formula  symmetry  system  theory  remark  result
Pnnm PtO2(010) on P-4m2 InGaAs2(001) [zincblende (100)], fit 2  -  -  ML-r2SCAN+rVV10 with HSE06 band edges  -  valence-band offset (film minus the substrate) -0.8 eV
Ga3 O6 Y1(001)  P42/nmc  -  ML-r²SCAN  -  ionization potential (IP) 6.3 eV
Pt1 Rh3(0001)  P63/mmc  -  ML-r²SCAN  -  surface energy per unit area 2.1 J/m²
Au1 Cu4 La1(100)  Pnma  -  ML-r²SCAN  -  WF 3.5 eV
Al(001) on IrSi(010) (MnP structure)  -  -  ML-r2SCAN+rVV10  this method failed a lab check  interface separation energy 3.3 J/m²
non-crystalline Se0.46S0.25Zr0.16In0.13  -  -  ML-r2SCAN with HSE06's shift  a learned potential made the glass; this method failed a lab check  predicted Tauc-plot optical bandgap 1.7 eV
Li2ScNb4C3  P63/mmc  (10-11) surface  ML-RPBE  -  energy of adsorption of CO (GGA-RPBE) -2.6 eV
Na4PbGe2O6  C2  -  ML-r²SCAN  -  effective hole mass 1.5 m₀